ML-r2SCAN meta-GGA predicts that Ge2 Ho3 Ni1 (Pnma) (remark: 4f moments left out) has a size of the spin polarisation at Fermi level of 22.7 %.
ML-r²SCAN+rVV10 predicts that Bi4 H10 Li2 Mn3 N4 S8 (P-1) has a highest phonon frequency of 3343 cm-1.
ML-r²SCAN+rVV10 predicts that NiSbTe3 (C2/m) has an elastic constant (C44) of 19.5 GPa.
ML-r2SCAN meta-GGA predicts that Ag6Ta5In (Immm) has an interband ε2 (3 eV) of 13.0.